Surrogate-model predictions

With surrogate r²SCAN+rVV10, we obtain for TaSb2 (20-1) grown on Os (10-10) a work of interfacial separation of 2.9 J m-2.

With surrogate r²SCAN+rVV10, we obtain for TiSe2 (0001) grown on TiAl3 (112) a work of interfacial separation of 1.1 J m-2.

Calculations on Pt3Si (110) grown on TaSi2 (10-11) with surrogate r²SCAN+rVV10 yield a work of interfacial separation of 3.7 J m-2.

Calculations on NdMg2 (110) grown on B6As (10-11) with surrogate r²SCAN+rVV10 (remark: this method failed a lab check: work of separation) yield a work of interfacial separation of 3 J m-2.

Calculations on I4/mcm Ta5Ge3(110) on Fddd SrN6(011) with surrogate r²SCAN+rVV10 (remark: this method failed a lab check: work of separation) yield a work of interfacial separation of 1.4 J m-2.

Calculations on ScAlN2 (010) [wurtzite (10-10)] grown on RbSmSe2 (10-11) with surrogate r²SCAN+rVV10 yield a work of interfacial separation of 0.9 J m-2.

With surrogate r²SCAN+rVV10, we obtain for Al(111) on LiYF4(112) (scheelite structure) (remark: this method failed a lab check: a work of adhesion's change between two substrates) a work of separation (WoS) of 0.4 J m-2.

With surrogate r²SCAN+rVV10, we obtain for BaBiO3 (10-1) grown on Zn2SnO4 (010) [spinel (110)] a work of interfacial separation of 1.6 J m-2.

Calculations on Ta (110) grown on MgPd (111) with surrogate r²SCAN+rVV10 yield a work of interfacial separation of 3.4 J m-2.

With surrogate r²SCAN+rVV10, we obtain for P63/mmc Ti3Al(0001) on Fddd Ag2SeO4(001) (remark: this method failed a lab check: work of separation) a work of interfacial separation of 6.2 J m-2.

With surrogate r²SCAN+rVV10, we obtain for WSi2 (110) grown on CuBr (111)A (remark: this method failed a lab check: work of separation) a work of interfacial separation of 1.4 J m-2.

Calculations on HfN (100) grown on TaB2 (10-12) with surrogate r²SCAN+rVV10 yield a work of interfacial separation of 4.2 J m-2.

Calculations on Pd(111) on OsB2(210) (ruthenium diboride structure) with surrogate r²SCAN+rVV10 (remark: this method has passed no lab check, and failed one on pairs that react) yield a work of separation (WoS) of 3.7 J m-2.